# Properties predicted by machine learning

With ML-r²SCAN+rVV10 with HSE06 band edges, we obtain for monolayer MoS2 on WSi2(110) (remark: this method failed a lab check) an electron Schottky barrier of 0.50 eV.
With ML-r²SCAN+rVV10 with HSE06 band edges, we obtain for the SiO2(110) [I-42d]/Si3Ge(110) [P-4m2] [diamond structure (100)] heterointerface a valence band step from Si3Ge to SiO2 of -4.56 eV.